ZrTi3Mn6Fe2O16 (I-4, #82) by ML-hybrid DFT (HSE06) -> estimated band gap 2.29 eV
La4RhCrAg2 (P2/m, #10) by ML-DFT (r2SCAN) -> shear elastic modulus 15.9 GPa
Ti5Cr6Ge3O21 (R3, #146) by ML-r2SCAN+U -> shear elastic modulus 52 GPa
Na2Zr2SeS4O7 (Imm2) by ML-DFT (r2SCAN) -> static relative permittivity 11.7
MgAl2GeC3 (C2, #5) by an ML model of an optimally tuned hybrid -> estimated band gap 2.54 eV
Au(001)–antifluorite-type Na2O(111) interface by ML-r2SCAN+rVV10 (remark: this method failed a lab check) -> ideal work of separation (W_sep) 0.69 J/m²
Na2Gd2O7 (C2/m, #12) by ML-DFT (r2SCAN) -> hole effective mass 3.21 m_e
In0.1875Ga0.8125As0.8125Sb0.1875/In0.1875Ga0.8125As0.4375P0.5625 on GaAs(001) by ML-HSE06 + SOC (remark: this method failed a lab check) -> barrier height for electrons going from In0.1875Ga0.8125As0.8125Sb0.1875 to In0.1875Ga0.8125As0.4375P0.5625 0.29 eV
Pd3Se4 (P2/m) by ML-hybrid DFT (HSE06) -> estimated band gap 0.00 eV
BeDy2Al2O7 (I4/mmm, #139) by ML-DFT (r2SCAN) (remark: without LO-TO splitting) -> highest-frequency Γ mode without LO–TO splitting 883 cm⁻¹
As2Te3(001)/KHgF3(100) by ML-r2SCAN+rVV10 with HSE06 band edges -> barrier height for holes going from As2Te3 to KHgF3 1.28 eV
Fe8NH (P4/mmm, #123) by ML-DFT (r2SCAN) -> bulk modulus 181 GPa
PdIn on AlGaAs2(110) by ML-DFT (r2SCAN) -> interfacial energy 0.85 J/m²
a-HfSiAlOx (Hf:Si:Al = 43:31:26) by ML-DFT (r2SCAN) (remark: a learned potential made the glass) -> static relative permittivity 10.4
Zn2Sn2AsP3 (C2, #5), Vac_P by ML-hybrid DFT (HSE06) (remark: further charges may be stable) -> (0/+) level relative to the valence band maximum 0.58 eV
CsCrZrSe4 (Imma, #74) by ML-DFT (r2SCAN) -> estimated band gap 0.85 eV